Learned estimates of DFT results for known or invented materials:

At the ML-r2SCAN meta-GGA level, the (10-1) surface of rubidium bismuth antimonide (Rb4BiSb3) [#4] shows an IP of 2.47 eV.